CoO(OH) [Pnma] by ML-r²SCAN+U shifted to the HSE06 gap => estimated E_onset − Eg 0.222 eV
NaScV6H6Br12 [P21] by ML-r²SCAN+U+rVV10 shifted to the HSE06 gap => estimated E_onset − Eg 0.042 eV
tetragonal C₁₂H₁₂BBrCdN₈ [P4/n, #85] by ML-r²SCAN+rVV10 shifted to the HSE06 gap => estimated E_onset − Eg 0.083 eV
RbOH [Cmc21] by ML-r²SCAN shifted to the HSE06 gap => estimated E_onset − Eg 0.119 eV
monoclinic Ge2 S4 Sn1 Sr1 [C2, #5] by ML-r²SCAN shifted to the HSE06 gap => estimated E_onset − Eg 0.186 eV
CaLuYO4 [Pnma] by ML-r²SCAN shifted to the HSE06 gap => estimated E_onset − Eg 0.597 eV
BaNd2MnS5 [I4/mcm] by ML-r²SCAN shifted to the HSE06 gap (remark: 4f levels left out) => estimated E_onset − Eg 0.386 eV
tetragonal Ag2 Pb1 S4 Si1 [I4̄2m, #121] by ML-r²SCAN shifted to the HSE06 gap with spin–orbit coupling => estimated E_onset − Eg 0.259 eV
monoclinic C₆H₁₀N₈O₈Zn₃ [P2₁/c, #14] by ML-r²SCAN+rVV10 shifted to the HSE06 gap => estimated E_onset − Eg 0.107 eV
monoclinic O6 Ra1 Ta2 [P2₁/c, #14] by ML-r²SCAN shifted to the HSE06 gap => estimated E_onset − Eg 0.263 eV
Sr2MnOS3 [Cmc21] by ML-r²SCAN shifted to the HSE06 gap => estimated E_onset − Eg 0.132 eV
Ba12CoHf10NbO36 [R3m] by ML-r²SCAN+rVV10 shifted to the HSE06 gap => estimated E_onset − Eg 0.307 eV
NaLiSrMgF6 [P21] by ML-r²SCAN shifted to the HSE06 gap => estimated E_onset − Eg 0.114 eV
orthorhombic Al1 Ca1 I1 O6 [P2₁2₁2₁, #19] by ML-r²SCAN shifted to the HSE06 gap => estimated E_onset − Eg 0.368 eV
Mg2OF3 [Cmcm] by ML-r²SCAN+U shifted to the HSE06 gap => estimated E_onset − Eg 0.480 eV
trigonal Cl2 Ge1 La2 [P3̄m1, #164] by ML-r²SCAN+rVV10 shifted to the HSE06 gap => estimated E_onset − Eg 0.159 eV
monoclinic As1 Ge1 K1 Se5 Zn1 [C2, #5] by ML-r²SCAN+rVV10 shifted to the HSE06 gap => estimated E_onset − Eg 0.205 eV
CsTeNbO6 [P21/c] by ML-r²SCAN shifted to the HSE06 gap with spin–orbit coupling => estimated E_onset − Eg 0.313 eV
monoclinic K3 O3 S1 V1 [P2₁/m, #11] by ML-r²SCAN+rVV10 shifted to the HSE06 gap => estimated E_onset − Eg 0.063 eV
tetragonal Hf2 Pt4 Sb4 Zr1 [I4̄2m, #121] by ML-r²SCAN shifted to the HSE06 gap => estimated E_onset − Eg 0.585 eV
monoclinic Br1 Cr1 F6 [P2₁, #4] by ML-r²SCAN+rVV10 shifted to the HSE06 gap => estimated E_onset − Eg 0.082 eV
monoclinic C1 O14 Pt1 V4 [P2₁/c, #14] by ML-r²SCAN shifted to the HSE06 gap => estimated E_onset − Eg 0.161 eV
triclinic Ac1 Co1 N3 [P1̄, #2] by ML-r²SCAN shifted to the HSE06 gap => estimated E_onset − Eg 0.156 eV
orthorhombic Ag2 Br4 Ge1 [Fdd2, #43] by ML-r²SCAN+rVV10 shifted to the HSE06 gap => estimated E_onset − Eg 0.230 eV
orthorhombic Ba1 O10 P2 V2 [Fdd2, #43] by ML-r²SCAN+U shifted to the HSE06 gap => estimated E_onset − Eg 0.158 eV
Na2AgSbS3 [P21/c] by ML-r²SCAN shifted to the HSE06 gap => estimated E_onset − Eg 0.206 eV
monoclinic calcium selenite (CaSeO₃) [P2₁/c, #14] by ML-r²SCAN shifted to the HSE06 gap => estimated E_onset − Eg 0.136 eV
orthorhombic B3 Cl1 Hg3 O9 Pb2 [C222₁, #20] by ML-r²SCAN shifted to the HSE06 gap => estimated E_onset − Eg 0.225 eV
monoclinic Cs1 Pu1 Se3 Si1 [P2₁/m, #11] by ML-r²SCAN+rVV10 shifted to the HSE06 gap => estimated E_onset − Eg 0.131 eV
cubic I1 La1 Na2 O6 [Fm3̄m, #225] by ML-r²SCAN shifted to the HSE06 gap => estimated E_onset − Eg 0.933 eV
monoclinic Bi5 I8 S2 [P2₁, #4] by ML-r²SCAN+U shifted to the HSE06 gap => estimated E_onset − Eg 0.305 eV
monoclinic Cl1 F1 H6 O6 Zn4 [P2₁, #4] by ML-r²SCAN shifted to the HSE06 gap => estimated E_onset − Eg 0.162 eV